Estimates from a network trained on simulations (not calculations)

The (20-21) surface of RhTa2TiB4 in P63/mmc was studied in ML-r²SCAN, where its work function φ equals 4.45 eV. Substitutional Gd on the Y site (GdY) in Se4Te3Y4 in C2/m was studied in ML-HSE06 (remark: further charges may be stable; 4f levels left out), where its trap level E_t − E_v (+/0) equals 0.01 eV. Within ML-r2SCAN+rVV10 with HSE06 band edges, rhombohedral BaTiF6 (11-20)/rhombohedral PrAlO3 (10-14) (remark: 4f levels left out) is found to have a VBM of BaTiF6 relative to PrAlO3 of -3.51 eV. Zr(0001) on BiOCl(001) (matlockite structure) was studied in ML-r2SCAN+rVV10 (remark: this method failed a lab check), where its work of interfacial separation per unit area equals 1.75 J/m^2. Er6C3Te2 in P-3m1 was studied in ML-r²SCAN, where its Drude plasma frequency equals 1.84 eV. Within ML-HSE06+SOC, Zn0.6875Cd0.3125Se/Zn0.8125Hg0.1875S0.1875Se0.8125 on Zn0.5625Cd0.4375Se0.75Te0.25(001) (remark: this method failed a lab check) is found to have a VBM of Zn0.6875Cd0.3125Se relative to Zn0.8125Hg0.1875S0.1875Se0.8125 of -0.12 eV. GeMn2Pt5 in Pmm2 was studied in ML-r²SCAN, where its formation energy per atom equals -0.52 eV/atom. Within ML-r²SCAN, the (112) facet of CMn3Mo in P-4m2 is found to have a work function φ of 4.16 eV. La2NiGeO6 in P-1 was studied in ML-r²SCAN, where its average linear thermal expansion coefficient at 300 K equals 9.1 ×10⁻⁶ K⁻¹. Hg in Rh at 800 K was studied in ML-r²SCAN, where its GB segregation free energy equals -0.69 eV. Within ML-r²SCAN, Mg2O2SSeSn2 in Pmmn (remark: without LO-TO splitting) is found to have a top zone-centre optical mode of 562 1/cm. The (100) facet of B2N6Zr7 in P4_332 was studied in ML-PBEsol, where its work function φ equals 3.08 eV. Within ML-r2SCAN with HSE06 band edges, Ti2N on AlAs(110) (remark: this method failed a lab check) is found to have a Schottky barrier Φ_n of 0.78 eV. Within ML-HSE06, the (10-14) facet of Ag3IK2S2 in R-3m (from the bulk band edges) is found to have a valence band maximum below the vacuum level of 5.02 eV. Within ML-HSE06, the (310) facet of Se4Tl3V in I-43m (from the bulk band edges) is found to have a valence band maximum below the vacuum level of 6.08 eV. Within ML-r2SCAN+rVV10, a film of tetragonal NbP (001) on MAX-phase V2GaC (10-10), coincidence cell 3 (remark: this method failed a lab check) is found to have an interface separation energy of 3.13 J/m^2.